Estimates for ideal, clean interfaces

According to surrogate r2SCAN+rVV10, Pnma Cr3C2(100) on Pm-3m NbIr3(100) has an ideal work of separation (W_sep) of 5.7 J m⁻².

According to surrogate r2SCAN+rVV10, P63/mmc Os(0001) on Fm-3m Pb(100) has an ideal work of separation (W_sep) of 2.4 J m⁻².

According to surrogate r2SCAN+rVV10, face-centered cubic Pd (111) covered by CsCl-type HoRh (111) has an ideal work of separation (W_sep) of 3.8 J m⁻².

At the surrogate r2SCAN+rVV10 level, tetragonal KInTe2 (211) covered by cubic YH2 (111) (remark: this method failed a lab check: work of separation) shows an ideal work of separation (W_sep) of 0.9 J m⁻².